Crystal	Symmetry	Theory	Result
lithium zirconium oxide (Li4ZrO4)	Cmcm, #63	ML-HSE06 hybrid DFT	electronic contribution to the dielectric constant 2.92
Na2AsPSe4	P1	ML-r2SCAN and r2SCAN+rVV10	electronic contribution to the dielectric constant 5.59
InRhClO2F	P-4m2, #115	ML-HSE06 hybrid DFT	electronic contribution to the dielectric constant 4.20
strontium gallium niobium oxide (Sr2GaNbO6)	Fm-3m, #225	ML-HSE06 hybrid DFT	electronic contribution to the dielectric constant 4.18
magnesium manganese fluoride (MgMnF5)	P-1, #2	ML-HSE06, on the structure from r2SCAN+U	electronic contribution to the dielectric constant 2.21
SbAt2Au7Cl6	P2_1/c, #14	ML-r2SCAN meta-GGA	ε_elec from r2SCAN 5.97
RaB2O4	Pbcn, #60	ML-HSE06 hybrid DFT	electronic contribution to the dielectric constant 2.64
TmBO3	P2_1/c, #14	ML-r2SCAN meta-GGA	electronic contribution to the dielectric constant 3.42
Ca2Ni2Ge4O11(OH)4·2H2O	C2, #5	ML-r2SCAN+U and HSE06	electronic contribution to the dielectric constant 2.99
Cs2KAs	P63/mmc	ML-r2SCAN and r2SCAN+rVV10	electronic contribution to the dielectric constant 6.71
V2O3(SO4)2	C2/c, #15	ML-r2SCAN meta-GGA	ε_elec from r2SCAN 3.90
zinc titanium oxide (Zn2Ti3O8)	Cm, #8	ML-r2SCAN meta-GGA	electronic contribution to the dielectric constant 5.17
CoS2O6F2	P2_1/c, #14	ML-r2SCAN and HSE06	electronic contribution to the dielectric constant 2.31
lithium beryllium fluoride (LiBe2F6)	Cmce, #64	ML-HSE06 hybrid DFT	electronic contribution to the dielectric constant 1.96
francium lead chloride (FrPbCl3)	R3m, #160	ML-HSE06 hybrid DFT	electronic contribution to the dielectric constant 3.47
BeZnSi2As4	I-4, #82	ML-r2SCAN meta-GGA	electronic contribution to the dielectric constant 10.3
yttrium hafnium molybdenum nitride (YHf3Mo2N9)	Cmcm, #63	ML-HSE06 hybrid DFT	electronic contribution to the dielectric constant 8.3
B3ScSb4	P-43m, #215	ML-HSEsol	electronic contribution to the dielectric constant 12.9
Be2LaCu2GaO7	P2_1/c, #14	ML-HSE06 hybrid DFT	electronic contribution to the dielectric constant 4.06
NaSc(CO3)2	R-3, #148	ML-r2SCAN meta-GGA	electronic contribution to the dielectric constant 2.81
bismuth iron indium oxide (Bi2FeInO6)	R3, #146	ML-HSE06, on the structure from r2SCAN+U	electronic contribution to the dielectric constant 5.63
magnesium manganese sulfide (Mg3MnS4)	P-4m2, #115	ML-HSE06 hybrid DFT	electronic contribution to the dielectric constant 4.02
LaNiBi	C2	ML-r2SCAN meta-GGA	electronic contribution to the dielectric constant 22.3
KNbO3	Pm-3m	ML-r2SCAN meta-GGA	ε_elec from r2SCAN 5.59